Machine-learning estimates, not calculations

{"formula": "monoclinic HfO2", "sg": "P21/c", "case": "one Sc atom in place of a host Hf atom immediately neighbouring the B_Hf substitutional defect", "xc": "ML-estimated HSE06", "remark": "shallow levels aren't counted", "ε(0/-2) referenced to the valence band edge [eV]": 1.33}
{"formula": "SiC", "sg": "F-43m", "case": "Ba migration by the vacancy mechanism, 3C, on Si's site, paired with a vacancy of Si, charge -4", "xc": "surrogate r2SCAN", "hopping barrier for long-range diffusion [eV]": 4.25}